Neither calculated nor measured, every value below is a machine-learned model's estimate of what the named method would find. Some random noise has been added.

At the ML-r2SCAN level, the segregation energy (energy change on moving the dopant from inside the semiconductor to its most stable interface site) for an interface between Gd3Si5 and Ge(111) containing Mn at an interstitial site (remark: an idealized interface) is -3.37 eV.
Here the best-site segregation energy for substitutional Be on the Si site at the plane of contact between PdGa5 and Si(110) (remark: an idealized interface) is given by ML-r2SCAN as about -1.7 eV.
The dopant segregation energy for Bi on a host lattice site at the SiGe(110) face beneath a layer of RuO2 (rutile type) (remark: an idealized interface), according to ML-r2SCAN, is -1.1 eV.
The segregation energy per atom (most stable interface position minus a position inside the semiconductor) obtained with ML-r2SCAN for interstitial W at the interface that Si(111) forms with NbCr2 (relaxed from COD 1524739) (remark: an idealized interface) is -2.4 eV.
The solute segregation energy (energy with the dopant at its preferred interface site less that with it in the semiconductor) that ML-r2SCAN assigns to an extra Ta atom between lattice sites placed at the WC-on-Si(111) interface (remark: an idealized interface) is about -3.4 eV.
The ML-r2SCAN functional places the interfacial dopant segregation energy for the B_Si substitutional defect at the interface of Al on SiGe(001) (remark: an idealized interface) at -0.32 eV.
For one Sc atom in an interstitial position where Be meets Ge(110) (remark: an idealized interface), the bulk-to-interface segregation energy at the ML-r2SCAN level of theory is -1.8 eV.
In ML-r2SCAN, the segregation energy associated with an interstitial C atom at an interface site in the IrSi/SiGe(001) stack (remark: an idealized interface) is about -2.5 eV.
In the case of substitutional Zn in the interfacial region of Gd/Si(001) (remark: an idealized interface), the segregation energy from ML-r2SCAN is -2.4 eV.
Evaluating the dopant segregation energy for substitutional P sitting between the Pd film and the Ge(001) surface (remark: an idealized interface) with ML-r2SCAN gives -1.26 eV.
For Mo on Si(110) with the Hf interstitial at the interface (remark: an idealized interface), ML-r2SCAN gives the segregation energy (energy change on moving the dopant from inside the semiconductor to its most stable interface site) as -3.3 eV.
Property: dopant segregation energy (positive if the dopant prefers the semiconductor interior to every interface site); system: the Be_Ge substitutional defect at the plane of contact between Hf and Ge(110) (remark: an idealized interface); ML-r2SCAN value: -0.90 eV.
Estimated segregation energy (best interface site versus semiconductor bulk, negative values favour pile-up) for interstitial Cu in the interfacial region of amorphous HfSiO4/Si(001) (remark: an idealized interface; a learned potential made the glass) (ML-r2SCAN): -0.1 eV.
